Q: What does ML-r²SCAN+rVV10 with HSE06 band edges give for Sn-site Ga in Ba<sub>5</sub>SnTe<sub>6</sub> (space group C2/m, #12) (remark: further charges may be stable)?
A: The (−/0) charge transition level above the VBM is 0.95 eV.

Q: What does ML-r²SCAN+rVV10 with HSE06 band edges give for O-site F in C<sub>6</sub>H<sub>6</sub>AgNO<sub>3</sub>S (space group P2<sub>1</sub>/c, #14) (remark: further charges may be stable)?
A: The (−/0) charge transition level above the VBM is 1.87 eV.

Task: estimate the ML-HSE06 result for Hg-site Na in mercury sulfide (space group P3<sub>2</sub>21, #154) (remark: further charges may be stable).
Answer: (−/0) charge transition level above the VBM 0.45 eV

Q: What does ML-HSE06 give for Cd-site Li in CdGeAsP (space group Cc, #9) (remark: further charges may be stable)?
A: The (−/0) charge transition level above the VBM is 0.00 eV.

Task: estimate the ML-r²SCAN+rVV10 with HSE06 band edges result for In-site Mg in Ba<sub>4</sub>In<sub>2</sub>Te<sub>2</sub>Se<sub>5</sub> (space group P4/mbm, #127) (remark: further charges may be stable).
Answer: (−/0) charge transition level above the VBM 0.37 eV

Q: What does ML-HSE06 give for Pm on W's site in WSe2 (space group P63/mmc) (remark: further charges may be stable; 4f levels left out)?
A: The (−/0) charge transition level above the VBM is 0.34 eV.

Task: estimate the ML-HSE06 result for As on S's site in AgAlS2 (space group I-42d) (remark: further charges may be stable).
Answer: (−/0) charge transition level above the VBM 1.61 eV

Q: What does ML-HSE06 give for interstitial H in Cu2S (space group P43212) (remark: further charges may be stable)?
A: The (−/0) charge transition level above the VBM is 1.12 eV.

Q: What does ML-HSE06 give for Se-site P in K<sub>2</sub>GeSe<sub>3</sub> (space group P-1, #2) (remark: further charges may be stable)?
A: The (−/0) charge transition level above the VBM is 1.36 eV.

Task: estimate the ML-DD-RSH-CAM result for O-site N in lithium peroxide (space group C2/m, #12) (remark: further charges may be stable).
Answer: (−/0) charge transition level above the VBM 5.87 eV

Task: estimate the ML-r²SCAN with HSE06 band edges result for Ba-site Sr in Ba<sub>2</sub>LaAg<sub>5</sub>S<sub>6</sub> (space group C2/m, #12) (remark: further charges may be stable).
Answer: (−/0) charge transition level above the VBM 2.34 eV

Q: What does ML-r²SCAN+rVV10 with HSE06 band edges give for Se on Ga's site in BiGaSe3 (space group Pnma) (remark: further charges may be stable)?
A: The (−/0) charge transition level above the VBM is 1.03 eV.

Q: What does ML-r²SCAN with HSE06 band edges give for Si-site Fe in Bi<sub>2</sub>Si<sub>3</sub>O<sub>9</sub> (space group P6<sub>3</sub>/m, #176) (remark: further charges may be stable)?
A: The (−/0) charge transition level above the VBM is 1.72 eV.

Task: estimate the ML-HSE06 result for In-site Rh in InSb<sub>2</sub>Se<sub>4</sub>Cl (space group C2/m, #12) (remark: further charges may be stable).
Answer: (−/0) charge transition level above the VBM 0.97 eV

Q: What does ML-HSE06 give for La-site Mg in La<sub>2</sub>Ag<sub>2</sub>O<sub>2</sub>TeSe (space group P4mm, #99) (remark: further charges may be stable)?
A: The (−/0) charge transition level above the VBM is 0.00 eV.

Task: estimate the ML-DD-RSH-CAM result for a Ti-on-Zr antisite in PZT 20/80 (space group Cmm2, #35) (remark: further charges may be stable).
Answer: (−/0) charge transition level above the VBM 3.47 eV